Ba4Na3Sb3O2 [I4/mmm, No. 139], O-on-Sb antisite (OSb) / ML-HSE06 hybrid DFT (remark: further charges may be stable) / trap level Et − Ev (−/0) 0.64 eV
Zn4P6ON12 [I-43m, No. 217], C substitutional on N (CN) / ML-r2SCAN with HSE06 band edges (remark: further charges may be stable) / trap level Et − Ev (−/0) 2.43 eV
BaLaAuTeSe2 [Cmcm, No. 63], Mg substitutional on La (MgLa) / ML-HSE06 hybrid DFT (remark: further charges may be stable) / trap level Et − Ev (−/0) 0.04 eV
CaY2ZrO6 [R3], manganese dopant on an yttrium site / ML-r2SCAN with HSE06 band edges (remark: further charges may be stable) / trap level Et − Ev (−/0) 3.14 eV
TeO2 (tellurium(IV) oxide) [P4_12_12, No. 92], Ga substitutional on Te (GaTe) / ML-r2SCAN with HSE06 band edges (remark: further charges may be stable) / trap level Et − Ev (−/0) 0.98 eV
Sr18Nb8GeO40 [I41/amd], N on O's site / ML-HSE06 hybrid DFT (remark: further charges may be stable) / trap level Et − Ev (−/0) 1.38 eV
HfGeC6 [P6_3mc, No. 186], P substitutional on C (PC) / ML-DD-RSH-CAM (remark: further charges may be stable) / trap level Et − Ev (−/0) 1.88 eV
W2OS3 [Pm], Ag on S's site / ML-HSE06 hybrid DFT (remark: further charges may be stable) / trap level Et − Ev (−/0) 0.89 eV
Mg2P2Se6 [R-3, No. 148], N substitutional on Se (NSe) / ML-r2SCAN+rVV10 with HSE06 band edges (remark: further charges may be stable) / trap level Et − Ev (−/0) 0.51 eV
LaY2Ta3O12 [P1, No. 1], W substitutional on Ta (WTa) / ML-r2SCAN with HSE06 band edges (remark: further charges may be stable) / trap level Et − Ev (−/0) 4.26 eV
NaYVAuSe4 [P-1, No. 2], Ca substitutional on Se (Ca(Se)) / ML-r2SCAN with HSE06 band edges (remark: further charges may be stable) / trap level Et − Ev (−/0) 0.89 eV
Be2Si2AsP3 [C2, No. 5], Li substitutional on Be (LiBe) / ML-HSE06 hybrid DFT (remark: further charges may be stable) / trap level Et − Ev (−/0) 0.06 eV
ordered Ge0.5Si0.5 [F-43m, No. 216], Ga substitutional on Ge (GaGe) / ML-HSE06 hybrid DFT (remark: further charges may be stable) / trap level Et − Ev (−/0) 0.04 eV
C20H42S2 [P-1, No. 2], H-on-C antisite (HC) / ML-HSE06 hybrid DFT (remark: further charges may be stable) / trap level Et − Ev (−/0) 2.65 eV
Ta2Pd3Se8 [Pbam, No. 55], W substitutional on Ta (WTa) / ML-r2SCAN with HSE06 band edges (remark: further charges may be stable) / trap level Et − Ev (−/0) 1.31 eV
Ca2CuZn2P3 [P63/mmc], Fe on Zn's site / ML-r2SCAN with HSE06 band edges (remark: further charges may be stable) / trap level Et − Ev (−/0) 0.44 eV